# Neural-network predictions for known or invented materials (not calculations)

Within ML-r2SCAN+rVV10, the (111) surface plane of AtI (space group C2/c) is found to have an ionization energy of 6.01 eV.

The (011) surface plane of NaCoP₈Se₈S₂ (space group P2) was studied in ML-r2SCAN+rVV10, where its ionization energy equals 5.57 eV.